Machine-learning estimates for materials that may not exist:

Mg$_{0.58}$Si$_{0.28}$Zr$_{0.14}$O$_{0.462}$N$_{0.638}$ glass | ML-r²SCAN+rVV10 (remark: a learned potential made the glass) | Young's modulus of elasticity: 147 GPa
amorphous In86Sn14 oxide | ML-r²SCAN+rVV10 (remark: a learned potential made the glass) | formation energy E$_f$: -1.8 eV per atom